Approximate values: calculated results with some random noise added.

Based on approximate DFT-r2SCAN, the GB segregation energy E_seg per defect for the Σ11(113) Co GB in a 2-fold simulation cell with solute N inserted into interstitial void 1 is estimated at -0.84 eV.
For Be on Al's site next to Zr on Al's site in wurtzite AlN (P63mc), we find the approximate DFT-HSE06 pairing energy for (Be_Al–Zr_Al)× formed from Be_Al′ + Zr_Al• (isolated defects minus complex) to be about 0.6 eV.
The pairing energy for neutral pair from neutral constituents (isolated defects minus complex) obtained with approximate DFT-HSE06 for a N substitutional paired with a S substitutional (N_C–S_C) in C (carbon) (Fd-3m, #227) is 2.5 eV.
The energy of segregation to the interface from within In₀.₂₅Ga₀.₇₅As that approximate DFT-HSE06 assigns to Mg incorporated on Ga or In sites at the In₀.₂₅Ga₀.₇₅As/GaAs(001) heterojunction interface (1.56×10¹⁴/cm²) is about 0.04 eV.
For Al on Si's site next to C on O's site in alpha-quartz SiO2 (P3221) (remark: Al_Si–C_O(-3) has rearranged away from the named sites; Al_Si–C_O(-3) may not be converged), the metastable Ec − ε(-2/-3) at the approximate DFT-HSE06 level of theory is 1.4 eV.
Based on approximate DFT-HSE06, the ε(0/-2) − Ev for a Si-on-N antisite defect paired with a Ti-for-Si substitution (Si_N–Ti_Si) in β-silicon nitride (P6₃/m, #176) is estimated at 4.2 eV.
With approximate DFT-r2SCAN, the change in ΔEv and ΔEc (Si₀.₅Ge₀.₅ − Si) for interstitial O at the Si₀.₅Ge₀.₅/Si(111) interface (1.95×10¹⁴/cm²) (remark: the alloy is an ordered stand-in) is about 0.00 eV.
Property: n-type barrier height; system: the Mo₂N/c-BN(001) metal-semiconductor junction (remark: this method failed its lab check); approximate r2SCAN with HSE06 band edges value: about 3.98 eV.
